Surrogate-model predictions

Compound & Space group & System & Method & Migration barrier [eV] \\
\hline
fluorite-type CaF$_2$ & - & tantalum interstitial migration, 5+ charge state & ML-predicted DFT-HSE06 & 3.11 \\
monoclinic HfO$_2$ & - & hafnium-vacancy-assisted migration of hafnium-site manganese, 1- charge state & estimated DFT-HSE06 & 3.4 \\
ordered crystalline InGaZnO$_4$ & - & tungsten interstitial migration, 2+ charge state & ML-predicted DFT-r2SCAN & 1.24 \\
fluorite-type NiSi$_2$ & - & nickel-vacancy-assisted migration of nickel-site germanium & ML-predicted DFT-r2SCAN & 3.29 \\
4H-SiC & - & carbon-vacancy-assisted migration of carbon-site lutetium, 2- charge state & estimated DFT-r2SCAN & 4.39 \\
Si & Fd-3m & Br migration by the vacancy mechanism, diamond-cubic, on Si's site, paired with a vacancy of Si, charge +2 & surrogate DFT-HSE06 & 2.17 \\
tetragonal ZrO$_2$ & - & potassium interstitial migration, 1+ charge state & estimated DFT-r2SCAN & 1.66 \\
rutile GeO$_2$ & - & germanium-vacancy-assisted migration of germanium-site beryllium, 6- charge state & ML-estimated DFT-r2SCAN & 2.22 \\
ZnSe & F-43m & Br migration by the interstitial mechanism, zinc-blende, charge -1 & ML-estimated DFT-r2SCAN & 0.78 \\
zinc blende BAs & - & boron-vacancy-assisted migration of boron-site lithium, 3- charge state & ML-DFT-HSE06 & 3.54 \\
zinc blende AlAs & - & rhenium interstitial migration, 1- charge state & surrogate DFT-r2SCAN & 1.35 \\
wurtzite GaN & - & gallium-vacancy-assisted migration of gallium-site cadmium, 3- charge state & ML-estimated DFT-r2SCAN & 2.19 \\